In2Ca3P4 (space group C2/c), (110) surface, from the bulk band edges / ML-r2SCAN meta-GGA / valence band maximum below the vacuum level: 3.90 eV